Rough figures, taken from calculations and perturbed at random

## monoclinic HfO2 (space group P21/c), tungsten replacing a hafnium atom beside a silicon atom occupying a hafnium site
approximate HSE06 results
+2/+1 charge-state transition energy above the VBM: 3.37 eV

## m-ZrO2, nitrogen replacing an oxygen atom paired with strontium at a zirconium site
approximate HSE06 results
remark: N_O–Sr_Zr(0) has rearranged away from the named sites; the host may rearrange around N_O–Sr_Zr(0)
ε(+2/0) measured down from the conduction band edge: 3.17 eV

## Si-I, N occupying one Si site and substitutional Ge on the Si site side by side
approximate HSE06 results
neutral complex dissociation energy: 0.01 eV

## GaN (space group P63mc), Ti_i in the +2 charge state, wurtzite, unpaired electrons: 2
approximate HSE06 results
remark: If the spin changes on the way, to 0 unpaired electrons, the barrier in r2SCAN could be as low as 1.26 eV; If the spin changes on the way, to 0 unpaired electrons, the barrier in HSE06 could be as low as 1.52 eV
migration enthalpy (within the (0 0 1) plane): 2.33 eV

## 4H-SiC (space group P63mc), single B atom replacing Si and substitutional B on the Si site side by side
approximate HSE06 results
binding energy when E_F lies at mid-gap: -0.71 eV